Estimated by a model fitted to DFT

Pd2Si(10-10) [P-62m]/Ti2Se(110) [Pnnm] interface; estimated r2SCAN+rVV10; work of separation per unit area: 3.42 J/m2
TaON(100) [P2_1/c]/OsAl2(001) [I4/mmm] interface; estimated r2SCAN+rVV10; work of separation per unit area: 2.45 J/m2
Ti(0001) [P6_3/mmc]/NdCd(111) [Pm-3m] interface; estimated r2SCAN+rVV10; work of separation per unit area: 2.77 J/m2
SrIn2P2(0001) [P6_3/mmc]/Ar(110) [Fm-3m] interface; estimated r2SCAN+rVV10; work of separation per unit area: 0.14 J/m2
ScPt3(100) [Pm-3m]/NaBr(110) [Fm-3m] interface; estimated r2SCAN+rVV10 (remark: this method failed a lab check: work of separation); work of separation per unit area: 0.68 J/m2
Zr5Al3C(0001) [P6_3/mcm]/Ta2GaC(0001) [P6_3/mmc] interface; estimated r2SCAN+rVV10; work of separation per unit area: 4.54 J/m2
LuMg(110) [Pm-3m]/AgScSe2(10-14) [P-3m1] interface; estimated r2SCAN+rVV10 (remark: this method failed a lab check: work of separation); work of separation per unit area: 2.08 J/m2
MoO2(010) [P2_1/c]/MoN(11-20) [P6_3mc] interface; estimated r2SCAN+rVV10; work of separation per unit area: 2.55 J/m2
HfTe2(0001) [P-3m1]/ZrH2(101) [I4/mmm] interface; estimated r2SCAN+rVV10; work of separation per unit area: 0.7 J/m2
Pnma Pt3Ge2(100) on Fm-3m SrCl2(110); estimated r2SCAN+rVV10 (remark: this method failed a lab check: work of separation); work of separation per unit area: 0.73 J/m2
VN(100) [Fm-3m]/V3Sb(111) [Pm-3n] interface; estimated r2SCAN+rVV10; work of separation per unit area: 3.05 J/m2
HoRh(111) [Pm-3m]/VP(10-10) [P6_3/mmc] interface; estimated r2SCAN+rVV10; work of separation per unit area: 3.22 J/m2
Pnnm RuSb2(110) on P-3m1 SnS2(0001); estimated r2SCAN+rVV10; work of separation per unit area: 0.35 J/m2
SrTl(111) [Pm-3m]/BaMg2Bi2(0001) [P-3m1] interface; estimated r2SCAN+rVV10 (remark: this method failed a lab check: work of separation); work of separation per unit area: 0.96 J/m2
NbSi2(0001) [P6_222]/SiO2(10-10) [P3_221] interface; estimated r2SCAN+rVV10 (remark: this method failed a lab check: work of separation); work of separation per unit area: 2.48 J/m2
PmPo(100) [Fm-3m]/ThSe(100) [Fm-3m] interface; estimated r2SCAN+rVV10; work of separation per unit area: 0.92 J/m2
Ru(10-10) [P6_3/mmc]/BiCuS2(001) [Pnma] interface; estimated r2SCAN+rVV10 (remark: this method failed a lab check: work of separation); work of separation per unit area: 2.33 J/m2
P63/mmc WS2(0001) on F-43m GaAs(111)A; estimated r2SCAN+rVV10; work of separation per unit area: 0.36 J/m2
In(101) [I4/mmm]/Fe(110) [Im-3m] interface; estimated r2SCAN+rVV10; work of separation per unit area: 2.46 J/m2
ScPt(111) [Pm-3m]/CoSn(20-21) [P6/mmm] interface; estimated r2SCAN+rVV10; work of separation per unit area: 2.57 J/m2
AlP(110) [F-43m]/MgPdF6(01-12) [R-3] interface; estimated r2SCAN+rVV10; work of separation per unit area: 3.23 J/m2
ScB12(111) [Fm-3m]/Mg(0001) [P6_3/mmc] interface; estimated r2SCAN+rVV10; work of separation per unit area: 4.17 J/m2
YSi(010) [Cmcm]/Pd4Se(110) [P-42_1c] interface; estimated r2SCAN+rVV10; work of separation per unit area: 3.89 J/m2
AgAuF4(100) [I4/mcm]/KMgH3(100) [Pm-3m] interface; estimated r2SCAN+rVV10; work of separation per unit area: 0.93 J/m2